Machine-learning estimates, not calculations

crystal & symmetry & case & method & pair binding energy (neutral defects, positive = bound) [eV] \\
\hline
monoclinic HfO$_2$ & #14 & O$_{\mathrm{i}}$-Be$_{\mathrm{Hf}}$ & ML-estimated HSE06 & 1.93 \\